Learned estimates of DFT results for real and hypothetical materials (not first-principles results)

[ML-DFT-HSE06] C8H10Cl3SbRu [R3]: estimated band gap including spin-orbit coupling = 3.70 eV